Machine-learning estimates for possibly hypothetical materials (not calculations)

compound, space group, case, functional, remark, result
HgNbBr6, P312, (11-22) surface, ML-r²SCAN+rVV10, -, surface energy 0.17 J/m²
Ge, P63/mmc, dilute Ti solute, ML-r²SCAN, -, heat of solution from its element 0.55 eV
silver aluminum sulfide AgAl5S8, F-43m, -, ML-r²SCAN, -, static dielectric constant 10.6
"InxAl1−xAs (x = 0.5)/AlxGa1−xAs (x = 0.4375) interface, pseudomorphic on AlAs0.5625Sb0.4375(001)", -, -, ML-HSE06 with spin–orbit coupling, this method failed a lab check, hole barrier from the first layer into the second -0.21 eV
Tl(0001) coating on ZnF2(110), -, -, ML-r²SCAN+rVV10, this method failed a lab check, work of separation 0.50 J/m²
beryllium carbide Be3C, P6322, (10-11)-oriented surface, ML-RPBE, -, adsorption energy of OH by RPBE -1.39 eV
ZnGa4Ni2Ir3Pt6, P3m1, -, ML-r²SCAN, -, plasma frequency 3.91 eV
InGaP2(110) contacted by Ni2B, -, -, ML-r²SCAN, -, interface energy 1.01 J/m²
LiZr15Te5Pb13Se3, P3m1, -, ML-r²SCAN+rVV10, -, shear modulus 34.9 GPa
V2O2F3, Cc, -, ML-r²SCAN+U, without LO-TO splitting, highest zone-center phonon frequency 775 cm⁻¹
SrIrGa6, P4/mmm, -, ML-r²SCAN, -, shear modulus 33.9 GPa
tetragonal diplatinum silicide(101), -, -, ML-r²SCAN+rVV10, -, work function 5.02 eV
Pr2AlO3N, P1, -, ML-r²SCAN, -, formation energy -2.94 eV per atom
scandium bismuth phosphide Sc3Bi2P, P-3m1, (0001)-oriented surface, ML-r²SCAN, -, surface energy 0.83 J/m²
amorphous Sn6Te59S35, -, -, ML-r²SCAN with HSE06's shift, a learned potential made the glass; this method failed a lab check, estimated Tauc gap 0.58 eV
LiAg7Cr8Zr8S32(110), Fmm2, -, ML-r²SCAN, -, ionization potential 5.57 eV
zirconium manganese titanium oxide Zr2MnTiO6, Cm, -, ML-r²SCAN+U, -, estimated band gap 1.27 eV
V3In2F11, C2/c, -, ML-r²SCAN+U+rVV10, -, hole mass 6.1 m_e
Pd-Al-Sr compound Pd5AlSr, P4/mmm, -, ML-r²SCAN, -, bulk modulus 113 GPa
film of Ni3Tc on Al2O3, -, -, ML-r²SCAN, a learned potential made the glass; this method failed a lab check, effective work function 4.45 eV
Cd2SeTe(110) contacted by Hf5Ge3, -, -, ML-r²SCAN, -, interface energy 0.36 J/m²
Ba-Ag-Au compound BaAgAu4, F-43m, (331)-oriented surface, ML-r²SCAN, -, work function 3.51 eV
ScGa7(MnF4)8, I-42m, -, ML-r²SCAN, -, estimated band gap 1.26 eV
gold aluminum tin telluride AuAlSnTe4, I-4, temperature: 300, ML-r²SCAN+rVV10, -, mean lattice thermal conductivity with one isotope of each element at 300 K by the Boltzmann equation in r2SCAN 1.02 W/(m K)